Rb₂Tb₂(SeO₃)₃F₂ (P2₁/c), migration of the fluorine interstitial, ion charge: -1, path: the easiest / ML-HSE06 on a learned potential's paths / migration energy ΔE_m 0.4 eV
ThSn₂O₆ (C2/m), tin vacancy migration, ion charge: 2, path: the easiest / ML-r²SCAN on a learned potential's paths / migration energy ΔE_m 2.1 eV
W31In (Fm-3m), W migration by the interstitial mechanism, path: the easiest / ML-r²SCAN on a learned potential's paths / migration energy ΔE_m 0.4 eV
VBeC (Pnma), V migration by the interstitial mechanism, path: the easiest / ML-r²SCAN on a learned potential's paths / migration energy ΔE_m 1.0 eV
K₅OIBr₂ (Immm), migration of the potassium interstitial, ion charge: 2, path: the easiest / ML-HSE06 on a learned potential's paths / migration energy ΔE_m 0.2 eV
SrTa₂O₆ (strontium metatantalate) (Pnma), migration of the strontium interstitial, ion charge: 2, path: the easiest / ML-HSE06 on a learned potential's paths / migration energy ΔE_m 3.7 eV
NaHgSAt (Pmma), migration of the sodium interstitial, ion charge: 1, path: the easiest / ML-r²SCAN+rVV10 on a learned potential's paths / migration energy ΔE_m 0.1 eV
La3Au2N (Cmcm), N migration by the vacancy mechanism, path: the easiest / ML-r²SCAN on a learned potential's paths / migration energy ΔE_m 1.6 eV
SrO (Fm-3m), O migration by the vacancy mechanism, charge: -2, path: the easiest / ML-HSE06 on a learned potential's paths / migration energy ΔE_m 1.6 eV
YN₂ (I4/mmm), yttrium vacancy migration, path: the easiest / ML-r²SCAN on a learned potential's paths / migration energy ΔE_m 1.8 eV
P2O5 (C2/c), O migration by the vacancy mechanism, charge: -2, path: the easiest / ML-r²SCAN on a learned potential's paths / migration energy ΔE_m 1.3 eV
NbGa₃Re₄OsWC₉ (Pm), migration of the carbon interstitial, path: the easiest / ML-r²SCAN on a learned potential's paths / migration energy ΔE_m 1.1 eV
TlSr₂IO₆ (R3), strontium vacancy migration, ion charge: 2, path: the easiest / ML-r²SCAN on a learned potential's paths / migration energy ΔE_m 1.3 eV
γ′-Cu₃Al, copper vacancy migration, path: the easiest / ML-r²SCAN on a learned potential's paths / migration energy ΔE_m 0.8 eV
Ba₂SnTiO₆ (Fm3̄m), barium vacancy migration, ion charge: 2, path: the easiest / ML-r²SCAN on a learned potential's paths / migration energy ΔE_m 4.6 eV
EuAl₂S₄ (europium thioaluminate) (Fddd), migration of the europium interstitial, ion charge: 2, path: the easiest / ML-r²SCAN on a learned potential's paths / migration energy ΔE_m 1.8 eV